Output of a DFT surrogate for possibly hypothetical materials (not simulated directly):

AlP(110) with a Sr2Ta2O7(010) overlayer by ML-r2SCAN+rVV10 with HSE06 band edges → valence band offset of Sr2Ta2O7 with respect to AlP -3.38 eV